# Estimates from a network trained on simulations for possibly hypothetical materials

compound	space group	theory	result
Sr3CaMg2Ag6P6	P-3m1	ML-r2SCAN + spin-orbit coupling	coefficient α of the linear-in-k spin splitting in the conduction band 0.0000 eV Å
C3H5CdNSe2S	P212121	ML-r2SCAN+rVV10	linear pressure coefficient of Eg 17 meV/GPa
K2SnCl6	P2/m	ML-r2SCAN+rVV10	elastic constant C66 7.0 GPa
Nb4Ni2N	Fd-3m	ML-r2SCAN	solar energy absorption of an opaque layer 41.3 %
SrLa2Ti3O10	Cmcm	ML-r2SCAN shifted to the HSE06 gap	maximum theoretical PV efficiency for a 0.5-micrometer-thick absorber (direct absorption only) 0.1 %
Ti2MnAlTe4	I-4	ML-r2SCAN+rVV10	electronic DOS at the Fermi energy 0.352 per eV per atom
Au4ZnAl3	P4/mmm	ML-r2SCAN	Poisson's ratio ν 0.418
Ca4AgZnCu2	P4/mmm	ML-r2SCAN	Debye temperature 252 K
NiZrF6	Immm	ML-r2SCAN+U and HSE06	centre of the most intense infrared absorption band 523 cm⁻¹
CsGaSe2	Pmmn	ML-r2SCAN + spin-orbit coupling	SOC-corrected r2SCAN band gap 2.40 eV
Li5TcO5	C2/m	ML-r2SCAN shifted to the HSE06 gap	direct optical absorption onset E_onset at 1 μm⁻¹ 1.67 eV
Ti5MoB4C2N2	R-3m	ML-r2SCAN	spin polarization at EF 2 %
Si8H8N8O7	P-1	ML-r2SCAN+rVV10 shifted to the HSE06 gap	direct-transition absorption coefficient α(589 nm) 0.0 per μm
Ba2PdSnO6	Fm-3m	ML-r2SCAN	dimensionless Fröhlich coupling strength for electrons 0.94
MgSc4Tl3Sn18Au36	I-4m2	ML-r2SCAN	atomization energy per atom with SOC 3.58 eV/atom
La2SnAu3In4	P-4m2	ML-r2SCAN	unscreened Drude plasma energy 4.12 eV
La6Bi2SbSe3	C2/m	ML-r2SCAN+rVV10	DOS at the Fermi level (SOC included) 0.426 per eV per atom
La2In3Ag2	C2/m	ML-r2SCAN	mean imaginary dielectric constant ε₂ due to interband transitions at wavelengths of 800 to 2500 nm 40.8
HfTiN2	I41/amd	ML-r2SCAN	vibrational Helmholtz free energy at 600 K -49 meV atom⁻¹
CeCrFeO6	P-31c	ML-r2SCAN+U	Young's modulus 181 GPa
InGa3B16As20	I-4m2	ML-r2SCAN+rVV10	crystallographic density Dx 5.41 g/cm^3
PtNb2S7	P21/c	ML-r2SCAN	zero-point energy 46.6 meV atom⁻¹
hexagonal Pd2Si(10-10)/rhombohedral NiCl2(0001)	-	ML-r2SCAN+rVV10	interface dipole -0.35 eV
LaMgCu2Ge2	P-3m1	ML-r2SCAN	elastic anisotropy (universal index) 0.53